Estimates for ideal, clean interfaces

P63/mmc Hf2S(0001) on Fm-3m NaCl(100) by surrogate r2SCAN+rVV10 (remark: this method failed a lab check: work of separation) → work of separation per unit area 0.45 J m⁻²
P6/mmm HfB2(11-20) on Fm-3m Cu(100) by surrogate r2SCAN+rVV10 → work of separation per unit area 3.79 J m⁻²
film of hexagonal FeSn (10-10) on tetragonal V5Si3 (110) by surrogate r2SCAN+rVV10 → work of separation per unit area 3.05 J m⁻²
Cu(001) on AlF3(11−20) (rhombohedral trifluoride structure) by surrogate r2SCAN+rVV10 (remark: this method failed a lab check: a work of adhesion's change between two substrates) → interface separation energy 0.31 J m⁻²
film of cubic Co2MnGa (110) on cubic KZnF3 (110) by surrogate r2SCAN+rVV10 (remark: this method failed a lab check: work of separation) → work of separation per unit area 0.96 J m⁻²
film of tetragonal FePt (101) on hexagonal MgTe (10-10) by surrogate r2SCAN+rVV10 (remark: this method failed a lab check: work of separation) → work of separation per unit area 1.22 J m⁻²
film of hexagonal ZrNi3 (0001) on CsCl-type NdZn (110) by surrogate r2SCAN+rVV10 → work of separation per unit area 2.92 J m⁻²
film of hexagonal TaB2 (10-12) on hexagonal TiB2 (10-12) by surrogate r2SCAN+rVV10 → work of separation per unit area 7.23 J m⁻²
Pm-3m FeNi3(110) on P3121 GaPO4(10-10) by surrogate r2SCAN+rVV10 (remark: this method failed a lab check: work of separation) → work of separation per unit area 1.23 J m⁻²
I41/amd Sn(110) on Fm-3m NaF(100) by surrogate r2SCAN+rVV10 (remark: this method failed a lab check: work of separation) → work of separation per unit area 0.22 J m⁻²
film of tetragonal MnGa (001) on D0a TaNi3 (010) by surrogate r2SCAN+rVV10 → work of separation per unit area 4.5 J m⁻²
film of orthorhombic Cu2SnTe3 (101) on orthorhombic Pt3Ge2 (001) by surrogate r2SCAN+rVV10 → work of separation per unit area 1.18 J m⁻²
R-3m NaInSe2(10-14) on Fd-3m Ge(110) by surrogate r2SCAN+rVV10 → work of separation per unit area 0.73 J m⁻²
film of hexagonal Tc (10-11) on tetragonal Bi2O2Se (112) by surrogate r2SCAN+rVV10 (remark: this method failed a lab check: work of separation) → work of separation per unit area 2.46 J m⁻²
film of trigonal HfTe2 (0001) on cubic K2Pt (111) by surrogate r2SCAN+rVV10 (remark: this method failed a lab check: work of separation) → work of separation per unit area 0.41 J m⁻²
film of CsCl-type LiTl (110) on cubic ZrO2 (111) by surrogate r2SCAN+rVV10 (remark: this method failed a lab check: work of separation) → work of separation per unit area 0.79 J m⁻²
film of fcc Co (100) on monoclinic Zn2V2O7 (111) by surrogate r2SCAN+rVV10 (remark: this method failed a lab check: work of separation) → work of separation per unit area 1.58 J m⁻²
film of hexagonal Tc (10-10) on α-B6O (10-11) by surrogate r2SCAN+rVV10 (remark: this method failed a lab check: work of separation) → work of separation per unit area 3.88 J m⁻²
film of tetragonal La2O2Te (103) on cubic MnSe (100) by surrogate r2SCAN+rVV10 → work of separation per unit area 0.91 J m⁻²
film of C15 YPt2 (111) on tetragonal PaAs2 (001) by surrogate r2SCAN+rVV10 → work of separation per unit area 2.28 J m⁻²
film of C15 YNi2 (100) on B2 YAg (100) by surrogate r2SCAN+rVV10 → work of separation per unit area 3.08 J m⁻²
film of cubic HfC (100) on cubic BaTe (100) by surrogate r2SCAN+rVV10 (remark: this method failed a lab check: work of separation) → work of separation per unit area 0.62 J m⁻²
Pbcn Mo2C(101) on P63/mmc YSF(0001) by surrogate r2SCAN+rVV10 (remark: this method failed a lab check: work of separation) → work of separation per unit area 1.26 J m⁻²
film of bcc W (110) on M'-GdTaO4 (010) by surrogate r2SCAN+rVV10 (remark: this method failed a lab check: work of separation) → work of separation per unit area 1.79 J m⁻²